Estimates for ideal, clean interfaces

Calculations on the interface between Y (0001) and NiSi (111) with ML-r2SCAN+rVV10 (remark: this method has passed no lab check, and failed one on pairs that react) yield a reversible work per unit area to separate the interface into two free surfaces of 3.42 J/m2.
Calculations on the interface between Ir (001) and NiGe (210) with ML-r2SCAN+rVV10 (remark: this method has passed no lab check, and failed one on pairs that react) yield a reversible work per unit area to separate the interface into two free surfaces of 3.97 J/m2.
With ML-r2SCAN+rVV10, we obtain for P4₂/mnm NiF₂ (110) with a Fm3̄m Co₂MnSi (110) overlayer (remark: this method failed a lab check: work of separation) a work per unit area to separate the interface into two free surfaces of 0.8 J/m2.
Calculations on P63/mmc Hf3Al3C5(0001) on P42/mnm GeO2(100) with ML-r2SCAN+rVV10 (remark: this method failed a lab check: work of separation) yield a work per unit area to separate the interface into two free surfaces of 3.13 J/m2.
Calculations on Fm3̄m PbSe (110) with an Im3̄m Fe (110) overlayer with ML-r2SCAN+rVV10 (remark: this method failed a lab check: work of separation) yield a work per unit area to separate the interface into two free surfaces of 1.79 J/m2.
Calculations on Fm3̄m ThO₂ (110) with a P4/nmm LaCuOSe (100) overlayer with ML-r2SCAN+rVV10 yield a work per unit area to separate the interface into two free surfaces of 1.15 J/m2.
With ML-r2SCAN+rVV10, we obtain for Fm-3m MgO(100) on I4/mmm BaO2(001) a work per unit area to separate the interface into two free surfaces of 0.49 J/m2.
Calculations on P2₁3 FeSi (110) with a Pm3̄m MgAu (110) overlayer with ML-r2SCAN+rVV10 (remark: this method failed a lab check: work of separation) yield a work per unit area to separate the interface into two free surfaces of 2.49 J/m2.
Calculations on Fm3̄m Ar (110) with a R3̄c LaAlO₃ (112̄0) overlayer with ML-r2SCAN+rVV10 yield a work per unit area to separate the interface into two free surfaces of 0.19 J/m2.
With ML-r2SCAN+rVV10, we obtain for Pmc2₁ ScAlN₂ (010) [wurtzite (10-10)] with a Pm3̄m SmRh (111) overlayer (remark: this method failed a lab check: work of separation) a work per unit area to separate the interface into two free surfaces of 2.46 J/m2.
Calculations on Fm3̄m PbTe (100) with a P6₃mc CdS (101̄0) overlayer with ML-r2SCAN+rVV10 yield a work per unit area to separate the interface into two free surfaces of 0.44 J/m2.
With ML-r2SCAN+rVV10, we obtain for P4̄3n Ag₃PO₄ (100) with a Fm3̄m LiBr (100) overlayer a work per unit area to separate the interface into two free surfaces of 0.69 J/m2.
Calculations on Fm3̄m Na₂Se (111) with a R3̄m RbHoS₂ (0001) overlayer with ML-r2SCAN+rVV10 yield a work per unit area to separate the interface into two free surfaces of 0.48 J/m2.
With ML-r2SCAN+rVV10, we obtain for F4̄3m AlP (110) with an I4/mmm SnF₄ (001) overlayer a work per unit area to separate the interface into two free surfaces of 1.37 J/m2.
With ML-r2SCAN+rVV10, we obtain for P6̄2m Pd₂Si (112̄1) with a P6₃/mmc Ti₃Al (101̄0) overlayer a work per unit area to separate the interface into two free surfaces of 3.88 J/m2.
With ML-r2SCAN+rVV10, we obtain for Pbcn Mo2C(101) on I41/amd TbPO4(100) (remark: this method failed a lab check: work of separation) a work per unit area to separate the interface into two free surfaces of 1.46 J/m2.
With ML-r2SCAN+rVV10, we obtain for Pnma LaInO₃ (110) with a Pm3̄m LaB₆ (111) overlayer (remark: this method failed a lab check: work of separation) a work per unit area to separate the interface into two free surfaces of 1.78 J/m2.
With ML-r2SCAN+rVV10, we obtain for Cmc2₁ Rb₂Se₃ (010) with a P6₃/mmc Ti₃AlC₂ (0001) overlayer (remark: this method failed a lab check: work of separation) a work per unit area to separate the interface into two free surfaces of 2.02 J/m2.
Calculations on Fm3̄m Ni (100) with a Pm3̄m NbIr₃ (100) overlayer with ML-r2SCAN+rVV10 yield a work per unit area to separate the interface into two free surfaces of 5.38 J/m2.
With ML-r2SCAN+rVV10, we obtain for the interface between Be (0001) and Mo₂C (101) (remark: this method has passed no lab check, and failed one on pairs that react) a reversible work per unit area to separate the interface into two free surfaces of 3.6 J/m2.
Calculations on I4₁/a SrZnF₄ (001) with an Im3̄m Ta (100) overlayer with ML-r2SCAN+rVV10 (remark: this method failed a lab check: work of separation) yield a work per unit area to separate the interface into two free surfaces of 1.69 J/m2.
With ML-r2SCAN+rVV10, we obtain for P6₃/mmc Re (101̄0) with a Cmce CoGe₂ (201) overlayer a work per unit area to separate the interface into two free surfaces of 3.76 J/m2.
Calculations on Pm3̄m Ca₃BiN (110) with a Pm3̄m SrHg (110) overlayer with ML-r2SCAN+rVV10 (remark: this method failed a lab check: work of separation) yield a work per unit area to separate the interface into two free surfaces of 1.05 J/m2.
Calculations on Pnma NiGe (011) with a P4/mmm TaRu (110) overlayer with ML-r2SCAN+rVV10 yield a work per unit area to separate the interface into two free surfaces of 3.74 J/m2.